ML estimates (not calculations).

With ML-DFT-HSE06, we obtain for Cs3 Nd1 O36 P12 Pr2 in Pnma an electronic dielectric constant of 2.46.
Calculations on As2PdTiO6 in Fm-3m with ML-DFT-r2SCAN yield an electronic dielectric constant of 6.98.
Calculations on C4H8Br4Si in P3 with ML-r2SCAN and r2SCAN+rVV10 yield an electronic dielectric constant of 2.79.
Calculations on Cu1 Gd3 O6 in P-1 with ML-HSE06, on the structure from r2SCAN yield a high-frequency dielectric constant (HSE06) of 4.80.
Calculations on Gd2 Hf1 O5 in Cmcm with ML-DFT-r2SCAN yield an electronic dielectric constant of 3.73.
With ML-DFT-r2SCAN, we obtain for ZnB2O4 in Pbcn an electronic dielectric constant of 2.85.
Calculations on Sn(SeO3)2 in Pa-3 with ML-DFT-r2SCAN yield an electronic dielectric constant of 3.21.
With ML-DFT-r2SCAN, we obtain for O2 S1 Y2 in I-4 an electronic dielectric constant of 4.85.
Calculations on Ba4 Cl6 Ni3 O36 Ra8 in P-1 with ML-DFT-HSE06 yield an electronic dielectric constant of 3.20.
With ML-DFT-r2SCAN, we obtain for Bi1 F1 O1 in P21/c an electronic dielectric constant of 4.21.
With ML-DFT-r2SCAN, we obtain for B3 N6 Na1 Ra4 in R-3m a high-frequency dielectric constant ε_∞ (r2SCAN) of 4.22.
With ML-DFT-r2SCAN, we obtain for ordered Sn0.5Si0.5As in P2/m an electronic dielectric constant of 8.6.